Please note that all values here are machine-learned estimates of the indicated method's results, not actual calculations or measurements. Some random noise has been added.

As for the Cl–Sb complex (Cl_{O}–Sb_{O}) in fluorite ceric oxide, the binding energy E_b (isolated defects minus complex) for neutral pair from neutral constituents with estimated HSE comes out at 1.36 eV.
Estimated work of adhesion (energy per area to part the interface into relaxed surfaces, leaving the impurity where the energy is lower) for a film of Mo (110) on SiO2 (100) (rutile type) with 9.0e14 N atoms per square centimetre at the interface (remark: this method failed a lab check: a work of adhesion's change between two substrates) (estimated r2SCAN+rVV10): 0.6 J/m2.
For TiN (001) on TaN-terminated ε-Fe2N-type Ta2N (-12-11) with B impurities at 4.9e14 cm⁻² where the two meet (remark: not checked against measurements), we find the estimated r²SCAN relaxed work of separation (cost per unit area of detaching the film, with the impurity on the more favourable face) to be 2.0 J/m2.
Result for Cr at an interstitial site at the interface that Si (110) forms with HfGe2 (remark: an idealized interface), estimated r²SCAN level, interfacial segregation energy (energy at the preferred interface site, taking the semiconductor interior as zero): -1.8 eV.
Estimated HSE predicts the binding energy for neutral defects (positive = bound) for a Na–O defect pair (Na_i–O_i) in monoclinic zirconium(IV) oxide to be 2.0 eV.
For the best-site segregation energy for Cu at an interstitial site at the interface that Si (100) forms with amorphous Si0.9Ge0.1O2 (remark: an idealized interface; a learned potential made the glass), the estimated r²SCAN value is -1.31 eV.
Next is Ag (001) bonded to bixbyite-type Sc2O3 (110) with O at 8.1 atoms per nm² in between (remark: this method failed a lab check: a work of adhesion's change between two substrates), where estimated r2SCAN+rVV10 puts the work of separation at about 0.93 J/m2.
With estimated r²SCAN, the minimum segregation energy (interface minus semiconductor interior, at the most favourable site) for an interstitial H atom at the interface between Pt2Ge and Si (111) (remark: an idealized interface) is about -1.00 eV.
The estimated r²SCAN data give the segregation energy for substitutional Al located at the Si (100)/Sc boundary (remark: an idealized interface) as about -1.5 eV.
The entry for Pb (111) on rock salt-type NaCl (110) with 9.1e14 B atoms per square centimetre between them (remark: not checked against measurements) records the estimated r²SCAN work of adhesion (energy per area to part the interface into relaxed surfaces, leaving the impurity where the energy is lower) as 0.07 J/m2.
